# Neural-network predictions for real and hypothetical materials (not first-principles results)

According to ML-r2SCAN+rVV10, without spin-orbit coupling, averaged at 300 K, over all directions, Ca3ZnSe4 (I-42m) has a direction-averaged hole mass of 2.06 mₑ.
According to ML-r2SCAN meta-GGA, HgSi32C32 (P-3m1) has a hole mass of 0.83 mₑ.